Within ML-r²SCAN, tetragonal Ca4Ru (I4_1/amd, no. 141) is found to have a Debye temperature TD of 246 K. Within ML-r²SCAN, tetragonal Nd3Mg2Cu5Ni5 (P-42_1m, no. 113) is found to have a Debye temperature TD of 282 K. Within ML-r²SCAN, orthorhombic Ca11Rh4O24 (Cmmm, no. 65) is found to have a Debye temperature TD of 501 K. Within ML-r²SCAN, orthorhombic ScCo2In (Pmma, no. 51) is found to have a Debye temperature TD of 351 K.